| Compound | Space group | Theory | Static dielectric constant |
|---|---|---|---|
| cubic Ba$_{2}$SnZrO$_{6}$ | Fm$\bar{3}$m, #225 | ML-r2SCAN | 24.3 |
| Rb2MgO2 | Pbcn | ML-r2SCAN | 10.2 |